Estimated by a model fitted to DFT

According to ML-predicted HSE06, interstitial Ti, q = +1 in SiC (3C) has a diffusion barrier of 2.48 eV.

According to ML-HSE06, a complex of arsenic at a nitrogen site and interstitial nitrogen in 2H-AlN (remark: shallow levels aren't counted) has a 0/-1 level relative to the VBM of 3 eV.